Y3Cu (P4/mmm) / ML-r2SCAN meta-GGA / quasi-static Q_LSPR (−ε1/ε2) at 633 nm: 0.23